Please note that all values here are machine-learned estimates of the indicated method's results, not actual calculations or measurements. Some random noise has been added.

Going by surrogate r²SCAN, the segregation energy per dopant atom for the S_Si substitutional defect in the interfacial region of Sn/Si(100) (remark: an idealized interface) should be about -2.3 eV.
The surrogate r²SCAN number for the interface segregation energy (referenced to the dopant inside the semiconductor, negative if the best interface site attracts it) of the Cr3Ge/SiGe(100) heterointerface hosting substitutional Sb (remark: an idealized interface) is -1.4 eV.
The table lists the surrogate r²SCAN best-site segregation energy for the Sc interstitial at the Si(100) face beneath a layer of amorphous Al0.6Si0.4O1.7 (remark: an idealized interface; a learned potential made the glass) as -2.7 eV.
Surrogate r²SCAN | an interface between RhGe (MnP type) and Ge(100) containing the N-on-Ge substitution (remark: an idealized interface) | bulk-to-interface transfer energy (dopant energy at the best interface site minus that in the semiconductor) | -1.15 eV
This section concerns the Zr interstitial at the interface of RhGe on Ge(100) (remark: an idealized interface), whose solute segregation energy (energy with the dopant at its preferred interface site less that with it in the semiconductor) in surrogate r²SCAN is -3.49 eV.
Next is substitutional Ga at the interface that Si(110) forms with CaGe (CrB type) (remark: an idealized interface), where surrogate r²SCAN puts the bulk-to-interface transfer energy (dopant energy at the best interface site minus that in the semiconductor) at -0.9 eV.
The value we adopt for the surrogate r²SCAN segregation energy (energy change on moving the dopant from inside the semiconductor to its most stable interface site) of B on a host lattice site at the Gd3Si5/Si(110) interface (remark: an idealized interface) is about -0.97 eV.
Our surrogate r²SCAN estimate of the interface segregation energy (referenced to the dopant inside the semiconductor, negative if the best interface site attracts it) for one Ti atom in an interstitial position at the interface of Si(110) with an overlayer of NiAl (remark: an idealized interface) is -1.46 eV.
In the surrogate r²SCAN description of Al on a host lattice site at the Si(110) face beneath a layer of AuZn (relaxed from COD 1510322) (remark: an idealized interface), the segregation energy per dopant atom is -1.2 eV.
